Machine-learning estimates, not calculations

Crystal	Functional	Remark	Ideal work of separation [J/m2]
P63/mmc Be(10-11) on P-3m1 MgI2(0001)	ML-predicted r2SCAN+rVV10	this method failed a lab check: work of separation	0.2
kagome CoSn(20-21)/orthorhombic Sr2Ge(100) junction	ML-predicted r2SCAN+rVV10	this method failed a lab check: work of separation	1.3
cubic ZrC(100)/trigonal La2O3(0001) junction	ML-predicted r2SCAN+rVV10	this method failed a lab check: work of separation	1.4
SrMoO3(110)/Pt3Sn(111) interface	ML-predicted r2SCAN+rVV10	this method has passed no lab check, and failed one on pairs that react	1.5
cubic BaF2(111)/orthorhombic SrGa2Te4(110) junction	ML-predicted r2SCAN+rVV10	-	0.4
orthorhombic SrNbO3(100)/cubic RbCaF3(110) junction	ML-predicted r2SCAN+rVV10	this method failed a lab check: work of separation	0.9
bcc Mo(110)/tetragonal Cu2ZnGeSe4(101) junction	ML-predicted r2SCAN+rVV10	this method failed a lab check: work of separation	2.8
I4/m Zr5Te4(100) on Pm-3m Sr3BiN(110)	ML-predicted r2SCAN+rVV10	this method failed a lab check: work of separation	0.5
cubic LaMg(110)/orthorhombic CaZrO3(010) junction	ML-predicted r2SCAN+rVV10	this method failed a lab check: work of separation	1.4
Li2O(111)/CuZn(110) interface	ML-predicted r2SCAN+rVV10	this method failed a lab check: a work of adhesion's change between two substrates	0.7
tetragonal Ti2N(110)/rock-salt MgO(100) junction	ML-predicted r2SCAN+rVV10	this method failed a lab check: work of separation	1.7
hexagonal NbSe2(0001)/cubic InSb(111)A junction	ML-predicted r2SCAN+rVV10	this method failed a lab check: work of separation	0.5